Output of a DFT surrogate for materials that may not exist (not first-principles results):

Crystal	Space group	Case	Theory	Remark	Result
crystalline W3Ti on top of hafnium oxide	-	-	ML-r2SCAN	a learned potential made the glass; this method failed a lab check	effective work function 3.9 eV
FIrY3	Cmmm	-	ML-r2SCAN+rVV10	-	estimated VBM–CBM gap 0.0 eV
germanium/Zn0.8125Cd0.1875Se0.875Te0.125 heterojunction, pseudomorphic on Zn0.75Cd0.25Se(001)	-	-	ML-HSE06+SOC	this method failed a lab check	Ec(Zn0.8125Cd0.1875Se0.875Te0.125) - Ec(Ge) 0.1 eV
film of hexagonal manganese bismuth (10-10) on trigonal silica (10-10)	-	-	ML-r2SCAN+rVV10	this method failed a lab check	interface separation energy 1.5 J/m2
HfS2	Fd-3m	interstitial H	ML-HSE06	further charges may be stable	donor level (1+/0) above Ev 1.4 eV
PtZn2	Fm-3m	-	ML-r2SCAN	-	intrinsic resistivity at 300 K 8 μΩ·cm
RhGe on AlGaAs2(110)	-	-	ML-r2SCAN	-	interfacial energy 0.9 J/m2
In0.69Ga0.12Sn0.11W0.08O1.68 glass	-	-	ML-r2SCAN+rVV10	a learned potential made the glass	dens. 6.8 g cm⁻³
film of trigonal Mg4Ta2O9 (0001) on cubic xenon (111)	-	-	ML-r2SCAN+rVV10	this method failed a lab check	interface separation energy 0.2 J/m2
Ag2CdSSe3Si	Cm	cadmium-site nickel (NiCd), in the growth that favours it most	ML-r2SCAN+rVV10 with HSE06 band edges	further charges may be stable	formation energy (EF = Eg/2) 0.6 eV
AlHg6Pd6	P-31m	(0001) surface plane	ML-r2SCAN	-	γ_surf 0.6 J/m2
BiIrKO6	P312	Bi–K antisite pair, charge: 0	ML-r2SCAN	-	formation energy of a pair of neighbouring anti-site defects 2.6 eV